Estimated by a model fitted to DFT

Pnma CaZrO3(100) on Cc Ga2Se3(010)
functional: ML-estimated r2SCAN+rVV10
work of separation W_sep: 1.03 J m-2

Cmcm CaAg(010) on Im-3m Fe(110)
functional: ML-estimated r2SCAN+rVV10
work of separation W_sep: 2.26 J m-2

Mo(110) on Al-ended LiAlO2(101) (γ-LiAlO2 structure)
functional: ML-estimated r2SCAN+rVV10
remark: this method failed a lab check: a work of adhesion's change between two substrates
work of separation W_sep: 2.14 J m-2

YScO3 (100) (Pnma) on BiFeO3 (11-20) (R3c)
functional: ML-estimated r2SCAN+rVV10
work of separation W_sep: 2.83 J m-2

NbTe4 (100) (P4/mcc) on Rb2O (110) (Fm-3m)
functional: ML-estimated r2SCAN+rVV10
remark: this method failed a lab check: work of separation
work of separation W_sep: 0.68 J m-2

ScPt3 (111) (Pm-3m) on MoTe2 (0001) (P63/mmc)
functional: ML-estimated r2SCAN+rVV10
remark: this method failed a lab check: work of separation
work of separation W_sep: 1.24 J m-2

Fd-3m LuIr2(100) on P4/mmm MnGa(001)
functional: ML-estimated r2SCAN+rVV10
work of separation W_sep: 4.2 J m-2

CaCrO4 (110) (I41/amd) on K2Pt (111) (Fm-3m)
functional: ML-estimated r2SCAN+rVV10
work of separation W_sep: 0.49 J m-2